# Values estimated by a neural network

Calculations on BaZn2Sn2 [P2_1/m] with ML-r²SCAN yield an estimated bandgap energy of 0.00 eV.
Calculations on NbCrAs [P31m] with ML-r²SCAN yield an estimated bandgap energy of 0.00 eV.
With ML-r2SCAN+rVV10, we obtain for KTlHg2Cl6 [C2/c] an estimated bandgap energy of 2.96 eV.
With ML-r²SCAN, we obtain for Zn2Bi [I4/mmm] an estimated bandgap energy of 0.00 eV.
With ML-r²SCAN, we obtain for Ca3InN3 [P63/m] an estimated bandgap energy of 0.86 eV.
With ML-r2SCAN+rVV10, we obtain for C16H17N3O4 [P-1] an estimated bandgap energy of 2.36 eV.
With ML-r2SCAN+rVV10, we obtain for Cs2SiCl6 [Fm-3m] an estimated bandgap energy of 3.70 eV.
Calculations on C4Cs7N8NaO3 [Cmcm] with ML-r2SCAN+rVV10 yield an estimated bandgap energy of 3.14 eV.